Output of a DFT surrogate for possibly hypothetical materials (not first-principles results):

We ran ML-r²SCAN on InP(110) covered by NbAu$_2$ and found that its interface energy is 0.97 J/m2.
When YZn3 on O-terminated diamond(001) is calculated with ML-r²SCAN, the interface energy is -4.21 J/m2.
When AlN(0001) covered by Zr$_5$Ge$_3$ is calculated with ML-r²SCAN, the interface energy is 2.15 J/m2.
When Si(001) covered by LaZn, with Mo segregated at the interface is calculated with ML-r²SCAN, the interface energy is -0.17 J/m2.
We ran ML-r²SCAN on AlN(0001) covered by Er$_3$Si$_5$ and found that its interface energy is 1.24 J/m2.
We ran ML-r²SCAN on Zr3Cu4Si2 on diamond(110) and found that its interface energy is 3.43 J/m2.
We ran ML-r²SCAN on O-terminated diamond(001) covered by Zr$_2$Rh and found that its interface energy is -5.97 J/m2.
We ran ML-r²SCAN on GaAs(001) covered by Pd$_5$In$_3$ and found that its interface energy is 0.83 J/m2.
We ran ML-r²SCAN on GaN(10$\bar{1}$0) covered by Rh$_2$Sb and found that its interface energy is 1.61 J/m2.
We ran ML-r²SCAN on α-Ga$_2$O$_3$(0001) covered by CrB and found that its interface energy is 1.34 J/m2.
When β-Ga$_2$O$_3$($\bar{2}$01) covered by Zr$_2$Ni is calculated with ML-r²SCAN, the interface energy is -4.65 J/m2.
We ran ML-r²SCAN on InGaP$_2$(001) covered by TiCu$_2$Al and found that its interface energy is 0.49 J/m2.